# Neural-network predictions for possibly hypothetical materials (not calculations)

Crystal & Space group & System & Theory & Remark & Result \\
\hline
VBi$_2$O$_6$ & P4$_2$/mnm & (110) face & ML-r²SCAN & - & surface energy 0.3 J/m² \\
K$_2$ZrSi$_3$O$_9$ & P6$_3$/m & N atom occupying an O lattice site & ML-HSE & further charges may be stable & transition level above valence band (0/-1) 2.7 eV \\
Ag(001) on a calcite-type CaCO$_3$(10$\bar{1}$4) substrate & - & - & ML-r2SCAN+rVV10 with HSE06 band edges & - & electron barrier 3.5 eV \\
V$_2$C/In$_2$AsP(001) contact & - & - & ML-r²SCAN & - & interface energy 1.0 J/m² \\
amorphous SiO$_2$/HfO$_2$ with a dipole layer of Cs oxide & - & - & ML-r²SCAN & a learned potential made the glass; this method failed a lab check; the HfO2 is largely crystalline & threshold shift -2.19 V \\
C16H15FN2O4 & P-1 & - & ML-r2SCAN+rVV10 & - & static permittivity 4.1 \\
AgFe2S3 & Cmce & - & ML-r2SCAN and HSE06 & - & static permittivity 10 \\
Cs$_2$TiO$_3$ (cesium metatitanate) & Cmc2$_1$ & - & ML-r²SCAN & - & mean lattice thermal conductivity with one isotope of each element at 300 K by the Boltzmann equation in r2SCAN 1.1 W/(m K) \\